Compound & Symmetry & Theory & Maximum piezoelectric strain constant in shear [pC/N] \\
\hline
TaVCu$_{6}$As$_{2}$Se$_{11}$ & P-4m2, no. 115 & ML-r²SCAN & 4.9 \\
AcBO2Te & Cmc21 & ML-r²SCAN & 2.24 \\
AlGa$_{2}$N$_{3}$O$_{12}$ & P2$_{1}$, no. 4 & ML-r2SCAN and HSE06 & 7.8 \\
Cu6TaNbS8 & P-4m2 & ML-r²SCAN & 4.7 \\
ScInSeS & P-6m2, no. 187 & ML-r2SCAN+rVV10 and r2SCAN & 11.7 \\
lanthanum aluminum cobalt sulfide (La$_{3}$AlCoS$_{7}$) & P2$_{1}$, no. 4 & ML-r2SCAN and PBEsol+U & 39 \\
DySc2SbO7 & I4122 & ML-r²SCAN & 2.80 \\
rubidium tin oxide (Rb$_{2}$SnO$_{2}$) & P2$_{1}$2$_{1}$2$_{1}$, no. 19 & ML-r²SCAN & 7.6 \\